Estimated by a model fitted to DFT

formula & theory & remark & work of separation [J/m²] \\
\hline
body-centered cubic Li(111) on top of hexagonal NdGa$_2$(0001) & ML-predicted r2SCAN+rVV10 & - & 1.95 \\
hexagonal Ru(10$\bar{1}$0) on top of orthorhombic CaZrO$_3$(010) & ML-predicted r2SCAN+rVV10 & this method failed a lab check: work of separation & 1.91 \\
tetragonal TaTe$_4$(100) on top of monoclinic TaSe$_3$(10$\bar{2}$) & ML-predicted r2SCAN+rVV10 & - & 0.28 \\
B2 NdHg(110) on top of tetragonal AgAlS$_2$(110) & ML-predicted r2SCAN+rVV10 & this method failed a lab check: work of separation & 1.43 \\
NaCl-type HgPo(100) on top of hexagonal WC(10$\bar{1}$0) & ML-predicted r2SCAN+rVV10 & - & 1.41 \\
Co2Si-type Ni$_2$Ge(001) on top of tetragonal K$_2$HgO$_2$(110) & ML-predicted r2SCAN+rVV10 & this method failed a lab check: work of separation & 1.31 \\
Im-3 CoSb3(110) on R-3m RbSmS2(10-14) & ML-predicted r2SCAN+rVV10 & - & 0.83 \\
hexagonal VB$_2$(10$\bar{1}$1) on top of cubic TiC(100) & ML-predicted r2SCAN+rVV10 & - & 2.46 \\
monoclinic MoO$_2$(10$\bar{1}$) on top of cubic K$_2$SiF$_6$(111) & ML-predicted r2SCAN+rVV10 & this method failed a lab check: work of separation & 0.29 \\
Ta(110)/TiSi$_2$(001) (C54 structure) interface & ML-predicted r2SCAN+rVV10 & this method has passed no lab check, and failed one on pairs that react & 4.71 \\
W(110)/BaWO$_4$(001) (scheelite structure) interface & ML-predicted r2SCAN+rVV10 & this method failed a lab check: a work of adhesion's change between two substrates & 1.2 \\
tetragonal Cr$_5$B$_3$(101) on top of L12 NbRh$_3$(110) & ML-predicted r2SCAN+rVV10 & - & 5.23 \\
orthorhombic Y$_3$Ge$_4$(001) on top of cubic SrF$_2$(111) & ML-predicted r2SCAN+rVV10 & this method failed a lab check: work of separation & 0.83 \\
Pnma SrH2(100) on R3m InSe(0001) & ML-predicted r2SCAN+rVV10 & - & 0.37 \\
Cu(111)/WSi-terminated W$_5$Si$_3$(110) (W5Si3 structure) interface & ML-predicted r2SCAN+rVV10 & this method has passed no lab check, and failed one on pairs that react & 3.85 \\
hexagonal NbN(10$\bar{1}$2) on top of tetragonal Ni$_3$P(110) & ML-predicted r2SCAN+rVV10 & - & 3.59 \\